{"formula": "tetragonal LaZrTaRh2", "sg": "I-4m2, No. 119", "xc": "ML-r2SCAN", "shear modulus [GPa]": 36}